Surrogate-model predictions for possibly hypothetical materials

ML-r2SCAN+U run on potassium trifluorocobaltate(II) [Pm-3m] finished: predicted band gap with spin-orbit coupling = 3.82 eV
ML-HSE06 run on Li2SrCaCuAsN4 [P21] finished: predicted band gap with spin-orbit coupling = 2.36 eV
ML-r2SCAN run on Rh2HfGa [Pmmn] finished: predicted band gap with spin-orbit coupling = 0.00 eV
ML-HSE06 run on FrLi2BS3 [Pmmn] finished: predicted band gap with spin-orbit coupling = 3.85 eV
ML-HSE06 run on Ba2MgAsN [P4/mmm] finished: predicted band gap with spin-orbit coupling = 0.11 eV
ML-HSEsol run on Cd4MgO5 [P21] finished: predicted band gap with spin-orbit coupling = 1.72 eV
ML-HSE06 run on La2CaSnS5 [Cmc21] finished: predicted band gap with spin-orbit coupling = 0.73 eV
ML-HSE06 run on CaMg3GeN4 [I41/a] finished: predicted band gap with spin-orbit coupling = 3.39 eV